Rough figures, taken from calculations and perturbed at random

Task: estimate the approximate HSE06 result for an Al atom occupying a Hf lattice site adjacent to an Y atom occupying a Hf lattice site (Al_Hf–Y_Hf) in ferroelectric orthorhombic hafnium(IV) oxide (remark: the host may rearrange around Al_Hf–Y_Hf(+1); the host may rearrange around Al_Hf(+1)).
Answer: binding energy of the complex for (Al_Hf–Y_Hf)^+ formed from Al_Hf^+ + Y_Hf^0 (isolated defects minus complex) 1.26 eV

Q: What does approximate HSE06 give for La on Hf's site next to Y on Hf's site in HfZrO4 (Pc) (an ordered alloy) (remark: the host may rearrange around La_Hf–Y_Hf(+2); the host may rearrange around La_Hf(+2); the host may rearrange around Y_Hf(+1))?
A: The binding energy of the complex for Fermi level at the host's own trapped hole's level (isolated defects minus complex) is 0.97 eV.

Task: estimate the approximate HSE06 result for B on Si's site next to interstitial H in diamond cubic Si (Fd-3m).
Answer: binding energy of the complex for Fermi energy at the valence band edge (isolated defects minus complex) 0.83 eV

Task: estimate the approximate HSE06 result for a Sc atom occupying a Ga lattice site adjacent to a Sn atom occupying a Ga lattice site (Sc_Ga–Sn_Ga) in wurtzite gallium mononitride (P63mc, No. 186).
Answer: binding energy of the complex for neutral defects (isolated defects minus complex) -0.27 eV